## tetragonal SrTiN₂(001) on a tetragonal AlInAs₂(112) [zincblende (110)] substrate
ML-r²SCAN+rVV10 with HSE06 band edges results
VBM of the film relative to the substrate: 0.2 eV

## orthorhombic Ba₂ZnSb₂(110) on a cubic Ge(110) substrate
ML-r²SCAN+rVV10 with HSE06 band edges results
VBM of the film relative to the substrate: -0.2 eV

## Pbam PbZrO3(100) on Pnna GeAsSe(001)
ML-r²SCAN+rVV10 with HSE06 band edges results
VBM of the film relative to the substrate: 0.4 eV

## orthorhombic SiSe₂(010) on an orthorhombic BiInO₃(010) substrate
ML-r²SCAN+rVV10 with HSE06 band edges results
VBM of the film relative to the substrate: 0.1 eV

## cubic ZnS(110) on a cubic Cu₃TaS₄(100) substrate, coincidence cell 2
ML-r²SCAN+rVV10 with HSE06 band edges results
VBM of the film relative to the substrate: -0.9 eV

## Fm-3m PbSe(100) on F-43m BN(110)
ML-r²SCAN+rVV10 with HSE06 band edges results
VBM of the film relative to the substrate: 3.3 eV

## hexagonal MoTe₂(0001) on a tetragonal SnO₂(110) substrate
ML-r²SCAN+rVV10 with HSE06 band edges results
VBM of the film relative to the substrate: 3.0 eV

## P-43m Cu3TaTe4(110) on Fm-3m PbS(100)
ML-r²SCAN+rVV10 with HSE06 band edges results
VBM of the film relative to the substrate: 0.1 eV

## orthorhombic PrScO₃(001) on a tetragonal CaO₂(001) substrate
ML-r²SCAN+rVV10 with HSE06 band edges results
remark: 4f levels left out
VBM of the film relative to the substrate: 0.1 eV

## Fm-3m MnS(100) on P63/mmc InSe(0001)
ML-r²SCAN+rVV10 with HSE06 band edges results
VBM of the film relative to the substrate: 0.5 eV

## trigonal CuScS₂(11-20) on an orthorhombic Si₂N₂O(100) substrate
ML-r²SCAN+rVV10 with HSE06 band edges results
VBM of the film relative to the substrate: 2.2 eV

## cubic ZnGa₂O₄(111) on a monoclinic Bi₂Se₃O₁₀(100) substrate
ML-r²SCAN+rVV10 with HSE06 band edges results
VBM of the film relative to the substrate: 1.0 eV

## monoclinic Ga₄GeO₈(001) on a rhombohedral NaN₃(11-20) substrate
ML-r²SCAN+rVV10 with HSE06 band edges results
VBM of the film relative to the substrate: -1.3 eV

## trirutile-type Bi₂MgO₆(100) on a monoclinic Mg₃P₂O₈(011) substrate, coincidence cell 2
ML-r²SCAN+rVV10 with HSE06 band edges results
VBM of the film relative to the substrate: 0.0 eV

## I-42d AgAlS2(101) on Pm-3m BaSnO3(100)
ML-r²SCAN+rVV10 with HSE06 band edges results
VBM of the film relative to the substrate: 1.8 eV

## rhombohedral CaMgC₂O₆(10-14) on a tetragonal MgF₂(100) substrate
ML-r²SCAN+rVV10 with HSE06 band edges results
VBM of the film relative to the substrate: 2.8 eV